Estimates, from a fitted model

compound | ML-estimated total thermal conductivity [W/(m K)]
TiCoTe = 6.0
RbCrTe2 = 1.57
TiRhAu = 15.8
KLiO = 3.04
CsAlSb4 = 1.08
VF2.62O0.49H0.392Cl0.098 = 1.89
Ba4Zr3Se10 = 0.68
AsPtSe3 = 2.58
CaFFeBiS3 = 1.19
Ca2.9Fe0.1Al2Si3O12H0.28 = 5.8
KRb2I3 = 1.33
K2AuAs0.94Ge0.06S4 = 0.74
KYAs = 6.4
AgIn0.97Ga0.03Se2 = 0.88
Cu0.75Ag0.076Na0.124InTe2 = 1.50
CaZn(SnS3)2 = 1.07
Gd2.95Pb0.05Fe5O12 = 4.32
Rb4HgCl6 (space group R-3c) = 0.497
Sr2PtO4 = 2.85
K3In3Sb4Te9Se3 = 0.454
ZnFe2Se4 = 3.58
Ag3NbS2.12Te1.88 = 0.78
Fe2Ge3Hf3S14 = 1.55
Mn3Ge2Te6 = 1.60
SrTi4(PO4)6 = 3.00
Ge3Sb4 = 7.0
Li2Cd11In3P11 = 3.00
As0.1Ge0.9Te (space group Fm-3m, no. 225) = 1.44
Li0.15Na0.85F = 7.1
Ga0.98AgSb0.02Te2 = 1.58
Y2SO5 = 3.29
CrBe2 = 30.4